Estimates, from a fitted model

# ML-estimated melting point [kelvins]
K4Mg2PdCl12: 728
O₇PY₃ (Cmcm): 2209
PrRhS₃: 1615
CsFeI₃: 805
Zr3K4Fe2F22: 962
RbAg: 581
Fe(ClO₄)₂ (P3̄m1): 521
Gd₆Ta₂Cu (Immm): 1227
TaGeTe: 1600
Dy₂Co₂Zn: 1169
I₂O₇: 465
K₃AlS₃: 1123
Cs2Nd2Tl2S5: 1338
cobalt(III) chloride (CoCl₃): 515
ZrCo2As: 1773
Eu₃Sn₃BiRu: 1358